Crystal	Symmetry	Method	Conduction spin splitting [meV]
Y3BiO4Br4	Pmm2	ML-r²SCAN+SOC	125.9
Ba3Li6Tl8PtCl24	R3m	ML-r²SCAN+SOC	5.8
Ga4NbO8	C2/m	ML-r²SCAN+SOC	0.0
Ba3MgTi4O12	C2	ML-r²SCAN+SOC	0.0
cubic MgZrF6	-	ML-r²SCAN+SOC	0.0
C12H6N4O2Se2	P21/c	ML-r²SCAN+SOC	0.0
Cs2Rb6Mg2Bi4PtAu4	P-1	ML-r²SCAN+SOC	0.0
Fr2Hf2Te5	Pnna	ML-r²SCAN+SOC	0.0